Estimates for ideal, clean interfaces

TiC(100) (Fm$\bar{3}$m) on a SrO(100) (Fm$\bar{3}$m) substrate by surrogate r²SCAN+rVV10 (remark: this method failed a lab check: work of separation) → ideal work of separation (W$_{sep}$) 0.6 J/m²
FeRh(100) (Pm$\bar{3}$m) on a CdZnTe$_2$(112) (P$\bar{4}$m2) [zincblende (110)] substrate by surrogate r²SCAN+rVV10 (remark: this method failed a lab check: work of separation) → ideal work of separation (W$_{sep}$) 1.7 J/m²
Pt$_2$Si(112) (I4/mmm) on a ZrTe$_2$(0001) (P$\bar{3}$m1) substrate by surrogate r²SCAN+rVV10 → ideal work of separation (W$_{sep}$) 0.8 J/m²
TiTc(100) (Pm$\bar{3}$m) on a LiO(10$\bar{1}$2) (P6$_3$/mmc) substrate by surrogate r²SCAN+rVV10 (remark: this method failed a lab check: work of separation) → ideal work of separation (W$_{sep}$) 8 J/m²
Th(111) (Fm$\bar{3}$m) on a BaSiF$_6$(11$\bar{2}$0) (R$\bar{3}$m) substrate by surrogate r²SCAN+rVV10 (remark: this method failed a lab check: work of separation) → ideal work of separation (W$_{sep}$) 0.7 J/m²
Cmcm NiB(110) on R-3m KSmS2(10-14) by surrogate r²SCAN+rVV10 (remark: this method failed a lab check: work of separation) → ideal work of separation (W$_{sep}$) 1.4 J/m²
YI$_3$(0001) (R$\bar{3}$) on a ZnS(111)B (F$\bar{4}$3m) substrate by surrogate r²SCAN+rVV10 → ideal work of separation (W$_{sep}$) 0.3 J/m²
MgB$_4$(101) (Pnma) on a KCl(100) (Fm$\bar{3}$m) substrate by surrogate r²SCAN+rVV10 → ideal work of separation (W$_{sep}$) 0.6 J/m²
Fm-3m TbN(100) on P4/nmm LiOH(001) by surrogate r²SCAN+rVV10 → ideal work of separation (W$_{sep}$) 1.5 J/m²
polar orthorhombic hafnia-type ZrO$_2$(100)/Hf(0001) interface by surrogate r²SCAN+rVV10 (remark: this method failed a lab check: a work of adhesion's change between two substrates) → separation work 2.7 J/m²
Co$_2$MnSi(110) (Fm$\bar{3}$m) on a NaLuS$_2$(10$\bar{1}$4) (R$\bar{3}$m) substrate by surrogate r²SCAN+rVV10 (remark: this method failed a lab check: work of separation) → ideal work of separation (W$_{sep}$) 1 J/m²
ZrB$_{12}$(100) (Fm$\bar{3}$m) on a RuAs$_2$(010) (Pnnm) substrate by surrogate r²SCAN+rVV10 (remark: this method failed a lab check: work of separation) → ideal work of separation (W$_{sep}$) 2.4 J/m²
F-43m ScPtSb(110) on Fd-3m C(110) by surrogate r²SCAN+rVV10 → ideal work of separation (W$_{sep}$) 2.7 J/m²
Pm-3m CoAl(100) on Pnma PdSi(011) by surrogate r²SCAN+rVV10 → ideal work of separation (W$_{sep}$) 4.6 J/m²
Bi(0001) (R$\bar{3}$m) on a RbDyS$_2$(10$\bar{1}$1) (R$\bar{3}$m) substrate by surrogate r²SCAN+rVV10 (remark: this method failed a lab check: work of separation) → ideal work of separation (W$_{sep}$) 0.3 J/m²
F-43m ZrCoBi(110) on Pnma GeS(100) by surrogate r²SCAN+rVV10 → ideal work of separation (W$_{sep}$) 1.2 J/m²
NdGa$_2$(0001) (P6/mmm) on a HfMo$_2$(100) (Fd$\bar{3}$m) substrate by surrogate r²SCAN+rVV10 → ideal work of separation (W$_{sep}$) 3.8 J/m²
Pm-3n Mo3Ga(111) on F-43m NiMnSb(111) by surrogate r²SCAN+rVV10 → ideal work of separation (W$_{sep}$) 4.3 J/m²
MoN(0001)/Mg(0001) interface by surrogate r²SCAN+rVV10 (remark: this method has passed no lab check, and failed one on pairs that react) → separation work 3.1 J/m²
Co$_2$AlSi$_2$(01$\bar{1}$1) (P$\bar{3}$m1) on a HgIn(11$\bar{2}$0) (R$\bar{3}$m) substrate by surrogate r²SCAN+rVV10 → ideal work of separation (W$_{sep}$) 1.7 J/m²
Y$_2$C$_3$(110) (I$\bar{4}$3d) on an AgLaOS(001) (P4/nmm) substrate by surrogate r²SCAN+rVV10 (remark: this method failed a lab check: work of separation) → ideal work of separation (W$_{sep}$) 2.3 J/m²
YVO$_4$(100)/Tl(0001) interface by surrogate r²SCAN+rVV10 (remark: this method failed a lab check: a work of adhesion's change between two substrates) → separation work 0.5 J/m²
TiSi$_2$(001) (Fddd) on a Sc$_5$Si$_3$(0001) (P6$_3$/mcm) substrate by surrogate r²SCAN+rVV10 → ideal work of separation (W$_{sep}$) 2.7 J/m²
PdSe$_2$(001) (Pbca) on a MgO(100) (Fm$\bar{3}$m) substrate by surrogate r²SCAN+rVV10 → ideal work of separation (W$_{sep}$) 0.6 J/m²
BaZnF$_4$(010) (Cmc2$_1$) on an AlO$_2$H(100) (Pnma) substrate by surrogate r²SCAN+rVV10 → ideal work of separation (W$_{sep}$) 0.9 J/m²
SrMoO$_3$(110)/Mo(110) interface by surrogate r²SCAN+rVV10 (remark: this method has passed no lab check, and failed one on pairs that react) → separation work 2.9 J/m²
PtSi(111)/V(110) interface by surrogate r²SCAN+rVV10 (remark: this method has passed no lab check, and failed one on pairs that react) → separation work 4.2 J/m²
Nb$_3$Si$_2$(100) (P4/mbm) on a VB$_2$(10$\bar{1}$2) (P6/mmm) substrate by surrogate r²SCAN+rVV10 → ideal work of separation (W$_{sep}$) 4.2 J/m²
YTaO$_4$(010)/Ca(001) interface by surrogate r²SCAN+rVV10 (remark: this method failed a lab check: a work of adhesion's change between two substrates) → separation work 1 J/m²
Zr$_5$Si$_3$(0001) (P6$_3$/mcm) on a La$_2$O$_2$Te(101) (I4/mmm) substrate by surrogate r²SCAN+rVV10 (remark: this method failed a lab check: work of separation) → ideal work of separation (W$_{sep}$) 1.6 J/m²
NbRh$_3$(100) (Pm$\bar{3}$m) on a PtGe(001) (Pnma) substrate by surrogate r²SCAN+rVV10 → ideal work of separation (W$_{sep}$) 3.6 J/m²
Zn$_2$V$_2$O$_7$(021) (C2/m) on a CuCl(110) (F$\bar{4}$3m) substrate by surrogate r²SCAN+rVV10 → ideal work of separation (W$_{sep}$) 0.5 J/m²